Estimated by a model fitted to DFT

Compound; Space group; Case; Functional; Result
monoclinic HfO2; P21/c; interstitial iron atom next to titanium at the hafnium position; ML-HSE06; association energy for Ti_Hf^- + Fe_i^0 -> (Ti_Hf–Fe_i)^- (energy released on pairing) 0.41 eV
4H-SiC; -; niobium at the silicon position next to calcium at the silicon position; estimated HSE06; association energy for Ca_Si^2- + Nb_Si^+ -> (Ca_Si–Nb_Si)^- (energy released on pairing) 1.28 eV